silicon sesquitelluride (Si₂Te₃) in R3̄, no. 148 by ML-HSE06 hybrid DFT -> ε_∞ 6.89
MgMnTeS6 in P312 by ML-r2SCAN+U and HSE06 -> ε_∞ 9.6
CaFeScO₄ in P4₁22, no. 91 by ML-r2SCAN+U and HSE06 -> ε_∞ 3.89
Mn₂AlTaSe₆ in R3, no. 146 by ML-HSE06 hybrid DFT -> ε_∞ 11.3
AgBSe₂ in C2/m, no. 12 by ML-HSE06 hybrid DFT -> ε_∞ 5.55
TaSBr in F4̄3m, no. 216 by ML-r2SCAN meta-GGA -> clamped-ion permittivity ε_∞ computed with the r2SCAN functional 8.3
Ba3Ni9SnB16O37 in C2 by ML-r2SCAN+U and HSE06 -> ε_∞ 3.26
TlGeTe₂ in P2₁/c, no. 14 by ML-r2SCAN meta-GGA -> clamped-ion permittivity ε_∞ computed with the r2SCAN functional 12.7
BiMgSiS4 in P4/nnc by ML-r2SCAN and HSE06 -> ε_∞ 5.64
Zr₂Ta₅TlCd₃O₂₁ in P1̄, no. 2 by ML-r2SCAN meta-GGA -> clamped-ion permittivity ε_∞ computed with the r2SCAN functional 5.11
ZnNi₃O₇ in I4₁/acd, no. 142 by ML-HSE06 hybrid DFT -> ε_∞ 7.45
ZnBeTe₂ in Pmn2₁, no. 31 by ML-HSE06 hybrid DFT -> ε_∞ 7.05